ML estimates for known or invented materials (not simulated directly).

We ran ML-r2SCAN+rVV10 on Ca₂HfNiWS₈ in P2₁/m (for T = 300 K) and found that its lattice thermal conductivity without isotope scattering is 1.63 W/m·K.
When amorphous Te45Mg38Mo17 oxide is calculated with ML-r2SCAN+rVV10 (remark: a learned potential made the glass), the mass per unit volume is 4.95 g/cm³.
When vacancy-mediated La self-diffusion in La₂Ti₃O₉ in Pmmm (ion charge: 2, path: the easiest) is calculated with ML-r2SCAN on a learned potential's paths, the migration barrier Em is 3.49 eV.
When N_O in BaMg₃(CO₃)₄ in R32 is calculated with ML-r2SCAN with HSE06 band edges (remark: further charges may be stable), the transition level ε(0/+) measured from the VBM is 0.39 eV.
When a (201) slab of Pt₄AlGe₃ in Pm is calculated with ML-r²SCAN, the WF is 4.80 eV.
We ran ML-r2SCAN+rVV10 with HSE06 band edges on a SrHfO₃ (010) [Pnma]/PbS (100) [Fm3̄m] heterostructure, coincidence cell 2 and found that its valence band offset ΔEv (positive if lower in the substrate) is -2.75 eV.
When Hf₂ZrRu₄Bi₄ in I4̄2m is calculated with ML-r²SCAN, the shear modulus μ is 57 GPa.
We ran ML-HSE06 on GeNbO₄ in P2₁/c and found that its estimated energy band gap is 2.20 eV.